Rough figures, taken from calculations and perturbed at random

| Compound | Space group | System | Method | Remark | Result |
|---|---|---|---|---|---|
| monoclinic ZrO2 | P21/c | F on O's site next to a vacancy of O | approximate HSE06 hybrid DFT | - | acceptor level (0/−) above E_v 5.49 eV |
| HfO2 | Pca21 | Al on Hf's site next to Y on Hf's site | approximate HSE06 hybrid DFT | the host may rearrange around Al_Hf–Y_Hf(+1) | donor level (+/0) above E_v 0.45 eV |
| ordered Hf₀.₅Zr₀.₅O₂ | No. 7 | H–C complex (Hᵢ–C_{O}), ordered alloy phase | approximate HSE06 hybrid DFT | the host may rearrange around C_O–H_i(+7); C_O–H_i(+7) may not be converged | transition level (7+/5+) above E_v 2.41 eV |
| diamond cubic Si | No. 227 | Sn–Al complex (Sn_{Si}–Al_{Si}) | approximate HSE06 hybrid DFT | Al_Si–Sn_Si(+1) may not be converged; Al_Si–Sn_Si(0) may not be converged; at or just beyond a band edge in HSE06 | donor level (+/0) above E_v -0.27 eV |